{"compound": "Zr(CO3)2", "space_group": "P21/c", "method": "ML-hybrid DFT (HSE06)", "ε_inf": 3.0}
{"compound": "CSn₃O₈", "space_group": "P2", "method": "ML-hybrid DFT (HSE06)", "ε_inf": 3.8}
{"compound": "K5Na3Ba4Cd4H24", "space_group": "R3m", "method": "ML-DFT (r2SCAN)", "r2SCAN high-frequency relative permittivity": 3.5}
{"compound": "BaFr2MnV2O8", "space_group": "P-3", "method": "ML-hybrid DFT (HSE06)", "ε_inf": 3.5}
{"compound": "K₂CrCo₆Cu₄O₁₄", "space_group": "P3m1", "method": "ML-r²SCAN+U and HSE06", "ε_inf": 5.2}
{"compound": "Na2FeGeS4", "space_group": "I-42m", "method": "ML-DFT (r2SCAN)", "r2SCAN high-frequency relative permittivity": 5.1}
{"compound": "WZrO₄", "space_group": "P2/c", "method": "ML-DFT (r2SCAN)", "r2SCAN high-frequency relative permittivity": 6.9}
{"compound": "Rb4CdTe4Rh2S4", "space_group": "Pc", "method": "ML-r²SCAN and HSE06", "ε_inf": 6.3}